Approximate values: calculated results with some random noise added.

Entry for Fe substituting for Al, Ga or In at the In0.5Al0.5As/In0.5Ga0.5As(001) interface (1.44×10¹⁴ cm⁻²): approximate r2SCAN shift of the band offsets (In0.5Al0.5As less In0.5Ga0.5As) = -0.01 eV.
When S in place of Ge or Si at the interface of Si0.5Ge0.5 on Si(110) (1.19×10¹⁴ per cm²) (remark: the alloy is an ordered stand-in) is treated with approximate r2SCAN, the energy relative to the main interface site (in place of Si, in the first atomic layer of Si) is about 0.1 eV.
Our approximate r2SCAN estimate of the shift of the band offsets (In0.5Ga0.5P less GaAs) for N substituting for As or P at the In0.5Ga0.5P/GaAs(001) interface (1.56×10¹⁴ cm⁻²) is -0.01 eV.
In the approximate r2SCAN description of Au in the Pt matrix (T = 500 K), the segregation energy at the deepest site is about -0.28 eV.
The approximate HSE06 data give the binding energy (positive if they attract) (Fermi level at the host's own trapped hole's level) for Na on Ca's site next to interstitial H in CaF2 (Fm-3m) as about 0.52 eV.
Estimated metastable transition level above valence band (+4/+3) for the Al-N pair (Al_Ga–N_O) in InGaZnO4 (P2/m, #10, chemically ordered alloy) (remark: Al_Ga–N_O(+4) has rearranged away from the named sites; Al_Ga–N_O(+4) may not be converged) (approximate HSE06): about 1.3 eV.
Evaluating the metastable transition level below conduction band (+1/0) for the F-O pair (F_O–O_i) in HfZrO4 (Pc, #7, chemically ordered alloy) (remark: the host may rearrange around F_O–O_i(+1); the host may rearrange around F_O–O_i(0)) with approximate HSE06 gives about 2.9 eV.
Question: For SiGe(100) covered by Pt3Pb (remark: this method failed its lab check), what is the electron barrier in approximate r²SCAN with HSE06 band edges? Answer: 0.7 eV.
